Estimates from a network trained on simulations (not first-principles results)

With ML-HSE06, we obtain for the (001) surface of S13H14Cl2N2Zn in P21/m (from the bulk band edges) an ionisation energy of 6.53 eV.